Output of a DFT surrogate (not calculations)

Compound & Space group & System & Method & Remark & Result \\
\hline
LaInN2 & I-42d & - & ML-HSE06 & - & predicted energy gap 2.14 eV \\
TaPd6Au5 & No. 65 & - & ML-r²SCAN & - & shear modulus μ 52 GPa \\
Zr4MnFe3Ni2Pd2 & No. 187 & - & ML-r²SCAN & - & shear modulus μ 58 GPa \\
GdInTe2 & No. 166 & V_Te⁰, tellurium-rich environment & ML-r²SCAN+rVV10 & - & energy of formation 3.75 eV \\
amorphous Zr–Ti–Nb (51 at.% Zr, 30 at.% Ti and 19 at.% Nb) & - & - & ML-r²SCAN & a learned potential made the glass; the modulus is about 15% above a fully relaxed glass's & Young's modulus 70 GPa \\
cubic TaN(100) covered by SrF2(110) & - & - & ML-r²SCAN+rVV10 & this method failed a lab check & ideal work of separation 0.88 J m⁻² \\
Bi2Te2Se & No. 166 & N_Se & ML-HSE06 & further charges may be stable & (-/0) CTL above the VBM 0.01 eV \\
SrAl12Sb6Te10 & I-43m & - & ML-HSE06 & - & predicted energy gap 1.90 eV \\
Ba2Zr2B2C & No. 12 & - & ML-r²SCAN & - & Drude plasma energy ħΩ_p 2.53 eV \\
BiSrGa2O6 & No. 15 & - & ML-r²SCAN & - & average electron effective mass 2.62 m_0 \\
amorphous ZnHfSnOx (Zn:Hf:Sn = 65:29:6) & - & - & ML-r²SCAN+rVV10 & a learned potential made the glass & Young's modulus 110 GPa \\
CuTaAl4 & No. 141 & - & ML-r²SCAN & - & bulk modulus 132 GPa \\
Cs3Ni2NpO6 & No. 12 & - & ML-r²SCAN+U & - & predicted energy gap 1.53 eV \\
Fm-3m YB12(100) on F-43m GaSb(111)B, fit 3 & - & - & ML-r²SCAN+rVV10 with HSE06 band edges & this method failed a lab check & ΦBn 0.64 eV \\
Ga2SiSe & I-42d & - & ML-HSE06 with spin-orbit coupling where it matters, averaged at 300 K, over all directions & - & HSE06 mean hole effective mass mh* 0.48 m_0 \\
AgZn(SO4)2 & P-1 & (101) surface, from the bulk band edges & ML-r²SCAN & - & VBM depth below vacuum 7.93 eV \\
In0.5Ga0.5As/In0.125Ga0.875As on Si0.25Ge0.75(001) & - & - & ML-HSE06 with spin–orbit coupling & this method failed a lab check & conduction band discontinuity ΔEc (positive if higher in In0.125Ga0.875As) 0.20 eV \\
SrNbON & No. 129 & - & ML-HSE06 & - & predicted energy gap 0.00 eV \\
Ba2SrCaMg4O8 & P-1 & - & ML-r²SCAN+rVV10 & - & average electron effective mass 0.59 m_0 \\
Ca2Ge7Si & P-4m2 & - & ML-r²SCAN & - & Drude plasma energy ħΩ_p 5.39 eV \\
KAg2AlF6(10-14) surface & No. 146 & - & ML-r²SCAN & - & surface formation energy 0.40 J m⁻² \\
Sr3Ta6Si4O26 & No. 189 & La_Sr, in the growth environment that most promotes this defect & ML-r²SCAN with HSE06 band edges & further charges may be stable & formation energy with the Fermi level at midgap -1.57 eV \\
crystalline CaZr in contact with a-HfO2, with 2 interfacial O atoms per nm² & - & - & ML-r²SCAN & a learned potential made the glass & unrelaxed W_sep 3.59 J m⁻² \\
PtCOI2 & C2/c & - & ML-r²SCAN & - & ε(0) 6.7 \\